1. Sc2Cr4Ni3C3 (P-3m1, trigonal): ML-DFT-r2SCAN resistivity times mean free path 27 ×10⁻¹⁶ Ω m²
2. Sc5GeCu5 (C2/m): ML-r2SCAN+rVV10 resistivity times mean free path 20 ×10⁻¹⁶ Ω m²
3. TiMo2Al2C2 (R-3m, rhombohedral): ML-DFT-r2SCAN resistivity times mean free path 16 ×10⁻¹⁶ Ω m²
4. La4Al3Cd9Au8 (Pmmm): ML-DFT-r2SCAN resistivity times mean free path 21 ×10⁻¹⁶ Ω m²
5. Nb6MnIn (Pm-3, cubic): ML-DFT-r2SCAN resistivity times mean free path 19 ×10⁻¹⁶ Ω m²
6. CoBi (Fmmm): ML-DFT-r2SCAN resistivity times mean free path 16 ×10⁻¹⁶ Ω m²
7. Ba2FeGa (Amm2, orthorhombic): ML-DFT-r2SCAN resistivity times mean free path 48 ×10⁻¹⁶ Ω m²
8. Y2PdCuGa4 (I41/amd): ML-DFT-r2SCAN resistivity times mean free path 22 ×10⁻¹⁶ Ω m²